Properties predicted by machine learning for materials that may not exist:

ML-r²SCAN run on NbFeRuAl in F-43m, (210) surface finished: surface energy = 3.2 J/m2
ML-r2SCAN+rVV10 run on zinc-blende CdO(110) covered by Ba₃Nb₂O₈(011̄2) (remark: this method failed a lab check) finished: work of separation = 1.1 J/m²
ML-DD-RSH-CAM run on Sr4SbAsO in I4mm, Te on As's site (remark: further charges may be stable) finished: transition level above valence band (+1/0) = 1.9 eV
ML-r2SCAN with HSE06 band edges run on GaZn₂CuSe₄ in I4̄2m, Ru on the Zn site (remark: further charges may be stable) finished: transition level above valence band (0/-1) = 1.5 eV
ML-r2SCAN+rVV10 run on amorphous Ag15Ge19S57Te9 (remark: a learned potential made the glass) finished: density = 4.0 g/cm³
ML-r2SCAN with HSE06 band edges run on TiPt8 on InGaP2(001) (remark: this method failed a lab check) finished: electron barrier = 0.9 eV
ML-r2SCAN+rVV10 run on RbErS₂(0001) covered by TaB(010) (remark: this method failed a lab check) finished: work of separation = 0.3 J/m²
ML-r2SCAN and r2SCAN+rVV10 run on NaC₁₀NF₁₄ in I4̄ finished: electronic permittivity = 2.1